# Output of a DFT surrogate for real and hypothetical materials (not simulated directly)

Compound  Symmetry  Theory  Result
NiLaTe  #191  ML-r²SCAN  elastic constant C44 34 GPa
AlCuYTe3  #11  ML-r2SCAN+rVV10  elastic constant C66 29 GPa